Surrogate-model predictions for known or invented materials (not simulated directly)

We ran ML-HSE06 with spin–orbit coupling on the AlAs₀.₀₆₂₅Sb₀.₉₃₇₅/In₀.₆₈₇₅Ga₀.₃₁₂₅Sb heterojunction, pseudomorphic on CdTe(001) (remark: this method failed a lab check) and found that its conduction band discontinuity ΔE_c (positive if higher in the second layer) is -0.72 eV.
We ran ML-HSE06 with spin–orbit coupling on the In₀.₃₇₅Ga₀.₆₂₅As/Hg₀.₁₂₅Cd₀.₈₇₅S₀.₆₈₇₅Se₀.₃₁₂₅ heterojunction, pseudomorphic on InP(001) (remark: this method failed a lab check) and found that its conduction band discontinuity ΔE_c (positive if higher in the second layer) is -0.10 eV.
We ran ML-HSE06 with spin–orbit coupling on the Al₀.₄₃₇₅Ga₀.₅₆₂₅As₀.₃₇₅P₀.₆₂₅/Ge₀.₉₀₆₂₅Sn₀.₀₉₃₇₅ heterojunction, pseudomorphic on AlAs(001) (remark: this method failed a lab check) and found that its conduction band discontinuity ΔE_c (positive if higher in the second layer) is -0.11 eV.
We ran ML-HSE06 with spin–orbit coupling on Al0.3125Ga0.6875As/GaAs0.5P0.5 on In0.8125Ga0.1875P(001) (remark: this method failed a lab check) and found that its conduction band discontinuity ΔE_c (positive if higher in the second layer) is 0.00 eV.
When the GaAs₀.₃₁₂₅Sb₀.₆₈₇₅/In₀.₁₂₅Al₀.₆₈₇₅Ga₀.₁₈₇₅As₀.₃₇₅P₀.₆₂₅ heterojunction, pseudomorphic on InP(110) is calculated with ML-HSE06 with spin–orbit coupling (remark: this method failed a lab check), the conduction band discontinuity ΔE_c (positive if higher in the second layer) is -0.07 eV.
When InAs/In0.1875Al0.8125As0.375Sb0.625 on In0.75Al0.25As(001) is calculated with ML-HSE06 with spin–orbit coupling (remark: this method failed a lab check), the conduction band discontinuity ΔE_c (positive if higher in the second layer) is 1.26 eV.
We ran ML-HSE06 with spin–orbit coupling on the In₀.₈₁₂₅Al₀.₁₈₇₅As₀.₆₂₅P₀.₃₇₅/Al₀.₈₇₅Ga₀.₁₂₅As heterojunction, pseudomorphic on GaAs(001) (remark: this method failed a lab check) and found that its conduction band discontinuity ΔE_c (positive if higher in the second layer) is 0.37 eV.
We ran ML-HSE06 with spin–orbit coupling on GaSb/In0.5Ga0.5As0.4375Sb0.5625 on InP(001) (remark: this method failed a lab check) and found that its conduction band discontinuity ΔE_c (positive if higher in the second layer) is -0.55 eV.
When the AlAs₀.₀₆₂₅P₀.₆₈₇₅Sb₀.₂₅/ZnSe heterojunction, pseudomorphic on Si₀.₀₃Ge₀.₉₇(110) is calculated with ML-HSE06 with spin–orbit coupling (remark: this method failed a lab check), the conduction band discontinuity ΔE_c (positive if higher in the second layer) is 0.03 eV.
We ran ML-HSE06 with spin–orbit coupling on the In₀.₆₂₅Al₀.₃₇₅P/Zn₀.₉₃₇₅Cd₀.₀₆₂₅Se heterojunction, pseudomorphic on InAs₀.₆₂₅Sb₀.₃₇₅(110) (remark: this method failed a lab check) and found that its conduction band discontinuity ΔE_c (positive if higher in the second layer) is -0.19 eV.
We ran ML-HSE06 with spin–orbit coupling on the Al₀.₃₁₂₅Ga₀.₆₈₇₅As/In₀.₃₁₂₅Al₀.₆₈₇₅As₀.₃₇₅P₀.₆₂₅ heterojunction, pseudomorphic on GaAs(001) (remark: this method failed a lab check) and found that its conduction band discontinuity ΔE_c (positive if higher in the second layer) is -0.14 eV.
When the In₀.₃₁₂₅Ga₀.₆₈₇₅As/In₀.₁₂₅Al₀.₆₈₇₅Ga₀.₁₈₇₅As₀.₆₂₅Sb₀.₃₇₅ heterojunction, pseudomorphic on AlP(001) is calculated with ML-HSE06 with spin–orbit coupling (remark: this method failed a lab check), the conduction band discontinuity ΔE_c (positive if higher in the second layer) is 0.04 eV.